Machine-learning estimates for real and hypothetical materials (not simulated directly).

ML-r²SCAN+rVV10 gives monolayer MoS2 on Ru(0001) a unrelaxed work of separation of 1.71 J/m². ML-r2SCAN predicts that a neutral V vacancy in SrNb2V2O11 (space group R-3m) (V-rich) has a formation energy of 12.41 eV. ML-r2SCAN gives Ba4WSO10 (space group Cmc21) a formation energy of -2.68 eV per atom. ML-r²SCAN+rVV10 with HSE06 band edges gives the V_Mo defect in hexagonal MoOS (space group P6̄m2, no. 187) (remark: further charges may be stable) a transition level above valence band (0/-1) of 0.67 eV. ML-r²SCAN with HSE06 band edges gives interstitial H in MgZn3S4 (space group P-43m) (in the growth that favours it most) (remark: further charges may be stable) a formation energy with Fermi level in mid gap of 1.94 eV. ML-r2SCAN gives the neutral V_S defect in orthorhombic Mo₁₈Hg₃Pu₅S₃₀ (space group Cmc2₁, no. 36) (S-rich) a formation energy of 2.72 eV. ML-r²SCAN+U gives monoclinic MnAs₂O₄ (space group P2₁/c, no. 14) a mean electron effective mass of 2.01 electron masses. ML-r²SCAN+rVV10 predicts that orthorhombic AgLaRaTe₂S (space group Cmcm, no. 63) (remark: without LO-TO splitting) has a highest zone-center phonon frequency of 235 cm⁻¹.